According to ML-r²SCAN, Ir1 O8 Y2 Zr1 in P2/c has a hole mass of 5.8 m_e.

At the ML-r2SCAN+rVV10 level, C$_{12}$H$_{24}$AgI$_3$S$_6$ in C2/m shows a hole mass of 4.8 m_e.